Machine-learning estimates, not calculations

orthorhombic Pd3B(001) on top of rhombohedral KLaO2(10-14) by ML-r²SCAN+rVV10 (remark: this method failed a lab check: work of separation) => work of separation 0.84 J/m²
L12 HfIr3(110) on top of C15 YRh2(110) by ML-r²SCAN+rVV10 => work of separation 5.35 J/m²
cubic YMg(100) on top of tetragonal BaMoO4(001) by ML-r²SCAN+rVV10 (remark: this method failed a lab check: work of separation) => work of separation 2.53 J/m²
Zr(0001)/B-terminated aluminium diboride-structured MgB2(10−14) interface by ML-r²SCAN+rVV10 (remark: this method has passed no lab check, and failed one on pairs that react) => work of separation 3.55 J/m²
hexagonal Hf(0001) on top of perovskite GdGaO3(001) by ML-r²SCAN+rVV10 (remark: this method failed a lab check: work of separation) => work of separation 3.47 J/m²
P4/nmm Ta2Se(001) on Pmmn Cu3Sn(001) by ML-r²SCAN+rVV10 => work of separation 0.58 J/m²
I4/mcm Fe2B(101) on P-3m1 Ta2C(10-10) by ML-r²SCAN+rVV10 => work of separation 5.43 J/m²
Bi(0001)/cuprite-structured Cu2O(111) interface by ML-r²SCAN+rVV10 (remark: this method failed a lab check: a work of adhesion's change between two substrates) => work of separation 0.84 J/m²
C2/m Ni3Sn4(001) on Fdd2 Ba3P4(110) by ML-r²SCAN+rVV10 (remark: this method failed a lab check: work of separation) => work of separation 1.07 J/m²
bcc K(111) on top of cubic Ir(100) by ML-r²SCAN+rVV10 => work of separation 1.68 J/m²
W(110)/wolframite-structured InTaO4(010) interface by ML-r²SCAN+rVV10 (remark: this method failed a lab check: a work of adhesion's change between two substrates) => work of separation 2.28 J/m²
P63/mmc Ti2AlN(10-10) on I4/mcm TiSb2(101) by ML-r²SCAN+rVV10 => work of separation 1.7 J/m²
orthorhombic BaB2Se6(001) on top of fluorite CaF2(110) by ML-r²SCAN+rVV10 => work of separation 0.41 J/m²
tetragonal BaO2(001) on top of ε-GaSe(0001) by ML-r²SCAN+rVV10 => work of separation 0.31 J/m²
Fm-3m BaO(100) on R-3 La4Ti3O12(01-12) by ML-r²SCAN+rVV10 => work of separation 0.99 J/m²
P63/mmc Mo2GaC(0001) on I4/mcm Hf2Ge(112) by ML-r²SCAN+rVV10 => work of separation 4.43 J/m²
trigonal GaPO4(0001) on top of rhombohedral NiTiO3(0001) by ML-r²SCAN+rVV10 => work of separation 2.46 J/m²
trigonal PtSe2(0001) on top of cubic GeTe(111) by ML-r²SCAN+rVV10 (remark: this method failed a lab check: work of separation) => work of separation 0.35 J/m²
trigonal La2O3(0001) on top of tetragonal Ga2AsP(100) [zincblende (110)] by ML-r²SCAN+rVV10 => work of separation 0.86 J/m²
rock-salt NdTe(100) on top of C15 LuIr2(110) by ML-r²SCAN+rVV10 => work of separation 2.55 J/m²
rhombohedral YOF(0001) on top of trigonal Ho2O2Se(0001) by ML-r²SCAN+rVV10 => work of separation 1.52 J/m²
P63/mmc Ru(10-10) on P3221 SiO2(10-11) by ML-r²SCAN+rVV10 (remark: this method failed a lab check: work of separation) => work of separation 2.29 J/m²
bcc Na(111) on top of rhombohedral Ba3As2O8(0001) by ML-r²SCAN+rVV10 (remark: this method failed a lab check: work of separation) => work of separation 0.75 J/m²
fcc Cu(110) on top of cubic Ca(111) by ML-r²SCAN+rVV10 => work of separation 2.43 J/m²
orthorhombic CsO(011) on top of trigonal La2O2Se(01-11) by ML-r²SCAN+rVV10 => work of separation 0.28 J/m²
orthorhombic SrSn(010) on top of α-SnWO4(010) by ML-r²SCAN+rVV10 (remark: this method failed a lab check: work of separation) => work of separation 1.31 J/m²
I4/m Hf5Te4(110) on Pnma LaRhO3(001) by ML-r²SCAN+rVV10 (remark: this method failed a lab check: work of separation) => work of separation 2.09 J/m²
rutile RuO2(110) on top of cubic ZrRh3(100) by ML-r²SCAN+rVV10 => work of separation 3.53 J/m²
Ca(111)/Co-terminated FeSi-structured CoSi(111) interface by ML-r²SCAN+rVV10 (remark: this method has passed no lab check, and failed one on pairs that react) => work of separation 2.31 J/m²
tetragonal SrMoO4(001) on top of β-In2S3(001) by ML-r²SCAN+rVV10 => work of separation 0.67 J/m²
body-centered tetragonal In(001) on top of cubic CoO(100) by ML-r²SCAN+rVV10 (remark: this method failed a lab check: work of separation) => work of separation 0.71 J/m²
orthorhombic V3B4(001) on top of hexagonal AuSn(0001) by ML-r²SCAN+rVV10 => work of separation 3.35 J/m²